Output of a DFT surrogate for materials that may not exist (not first-principles results).

When Y incorporated on the Ta sublattice (YTa) in monoclinic Ta₂O₅ [C2/c] (growth conditions most conducive to defect formation) is calculated with ML-r2SCAN with HSE06 band edges (remark: further charges may be stable), the defect formation energy E^f for a mid-gap Fermi level is 1.87 eV.